Surrogate-model predictions

{"formula": "Ti2AlC(0001) (P63/mmc) on a MnPd(001) (P4/mmm) substrate", "xc": "surrogate r²SCAN+rVV10", "ideal work of separation (W_sep) [J/m²]": 3.9}